Neural-network predictions (not first-principles results):

ML-r2SCAN+rVV10 gives I41/a CaWO4(001) on Cmcm AgCuS(001) (remark: this method failed a lab check) a work of separation W_sep of 0.53 J/m2. ML-RPBE gives the (10-17) surface of Hf5BN3 [R-3m] a RPBE ΔE_ads(*S) of -3.48 eV. ML-r2SCAN, quasi-harmonic to first order gives bismuth scandium oxide [Pcca] a mean linear thermal expansion coefficient at room temperature from r2SCAN of 4.5 ppm/°C. an ML model of the study of a defect (r2SCAN+rVV10, against HSE06's band edges, with one trapped carrier's self-interaction removed) predicts that a silicon atom occupying a zinc lattice site in RbErZnSe3 [Cmcm] (remark: further charges may be stable) has a defect formation energy E_f (EF at midgap, most favorable chemical potentials) of 1.17 eV. ML-r2SCAN+rVV10 predicts that Cd3ClF5 [R-3m] has an average electron effective mass of 0.41 m0. ML-r2SCAN+rVV10 predicts that a dilute O solute on C's site in C [P63/mmc] has a heat of solution with respect to the pure elemental solute of 3.23 eV. ML-r2SCAN predicts that the (1 0 -1) surface plane of TlNa(MoO4)2 [C2/m] has a VBM depth below vacuum of 8.08 eV. an ML model of a dielectric-dependent hybrid + spin-orbit coupling gives the junction between Ba0.5Sr0.5Zr0.25Hf0.75O3 and KNb0.5Ta0.5O3 grown on KTaO3(001) (remark: this method failed a lab check) a ΔEc (KTa0.5Nb0.5O3 relative to Ba0.5Sr0.5Zr0.25Hf0.75O3) of -2.30 eV. ML-r2SCAN+rVV10 gives the (0 0 1) surface plane of LaCuSnTeSe2 [Cmcm] a surface energy per unit area of 0.44 J/m2. ML-r2SCAN gives Ca10Mg6Zn3Ge3 [P63/mmc] a bulk resistivity at room temperature of 78 uOhm cm. ML-r2SCAN with HSE06's shift predicts that amorphous titanium tantalum yttrium oxide (Ta/(Ti+Ta+Y) = 0.31, Y/(Ti+Ta+Y) = 0.05) (remark: a learned potential made the glass; this method failed a lab check) has a predicted Tauc gap of 4.16 eV. ML-r2SCAN+rVV10 with HSE06 band edges gives P-3m1 CaMg2Sb2(10-11) on Fd-3m MgAl2O4(100) a ΔEv (CaMg2Sb2 relative to MgAl2O4) of 4.50 eV. ML-r2SCAN gives the neutral hafnium vacancy in ScHf4In5 [P4/mmm] (Hf-rich) a defect formation energy of 1.34 eV. ML-r2SCAN0 gives Mn16HgHf3O24 [P-1] a formation enthalpy of -2.34 eV/atom. ML-r2SCAN gives amorphous HfSiO4 with an AuCa overlayer (remark: a learned potential made the glass) an unrelaxed W_sep of 1.89 J/m2. ML-r2SCAN predicts that TaC2B4 [Immm] has a plasma frequency ωp of 6.11 eV. ML-HSE06 predicts that Lu on Au's site in K2AuP [Cmcm] (remark: further charges may be stable) has a donor level (0/+) above Ev of 0.83 eV. ML-r2SCAN+rVV10 predicts that Na13C14NO3 [C2/c] has an average electron effective mass of 1.12 m0. ML-r2SCAN+rVV10 gives hexagonal PtSn(10-11) covered by NiAs-type RhTe(10-10) (remark: this method failed a lab check) a work of separation W_sep of 1.66 J/m2. ML-r2SCAN predicts that TiNiAu [P4/nmm] has a predicted energy band gap of 0.00 eV. ML-r2SCAN with HSE06 band edges gives ScAu on a H-terminated diamond(111) substrate (remark: this method failed a lab check) an n-SBH of 4.42 eV. ML-HSE06 + spin-orbit coupling predicts that the junction between In0.9375Al0.0625As0.1875P0.8125 and Ga0.125In0.875As grown on In0.4375Ga0.5625Sb(001) (remark: this method failed a lab check) has a ΔEv (In0.9375Al0.0625As0.1875P0.8125 relative to In0.875Ga0.125As) of -0.19 eV. ML-r2SCAN predicts that the (01-11) surface plane of MgCo2As2 [P-3m1] has a surface energy per unit area of 0.76 J/m2. ML-r2SCAN+rVV10 gives the (1 0 0) surface plane of thallium tribromide [Pnma] a VBM depth below vacuum of 7.22 eV. ML-r2SCAN gives BaPdPt2 [C2/m] a plasma frequency ωp of 2.79 eV. ML-r2SCAN predicts that Zn16PbSn7Si8As32 [P-4] has an electronic part of the relative permittivity at the r²SCAN level of 12.5. ML-HSE06 + spin-orbit coupling gives the junction between Al0.875In0.125As and Al0.75In0.25As grown on InP(110) (remark: this method failed a lab check) a ΔEv (In0.125Al0.875As relative to In0.25Al0.75As) of -0.03 eV. ML-r2SCAN gives the neutral strontium vacancy in Sr5Ag6 [Cmmm] (Sr-rich) a defect formation energy of 1.78 eV. ML-r2SCAN+rVV10 predicts that In2SnO5 [P63/mmc] has a formation enthalpy of -1.73 eV/atom. ML-r2SCAN predicts that YPd3 on a ZnTe(001) substrate has an interfacial energy of 0.19 J/m2. ML-r2SCAN+rVV10 with HSE06 band edges predicts that a tetragonal Mo2B(001)/orthorhombic GeSe(100) Schottky contact (remark: this method failed a lab check) has an n-SBH of 0.24 eV. ML-r2SCAN predicts that CaTa4In [F-43m] has a bulk resistivity at room temperature of 87 uOhm cm.